Surrogate-model predictions

When Au hopping via vacancies in SiC [F-43m] (3C, on Si's site, paired with a vacancy of Si, charge +1) is calculated with surrogate r2SCAN, the energy barrier for diffusion (excluding formation) is 4.13 eV.